Estimated by a model fitted to DFT

Within ML-predicted r²SCAN+rVV10, Fm-3m Ir(111) on Fm-3m BaS(100) (remark: this method failed a lab check: work of separation) is found to have a work of separation of 1.42 J/m².

Within ML-predicted r²SCAN+rVV10, P6/mmm AlB2(0001) on P-3m1 MgBr2(0001) (remark: this method failed a lab check: work of separation) is found to have a work of separation of 0.24 J/m².

Within ML-predicted r²SCAN+rVV10, P6/mmm CoSn(10-10) on P-3m1 Ta$_{2}$C(0001) is found to have a work of separation of 4.53 J/m².

R-3m SmSI(0001) on P-421m BaTe3(101) was studied in ML-predicted r²SCAN+rVV10, where its work of separation equals 0.25 J/m².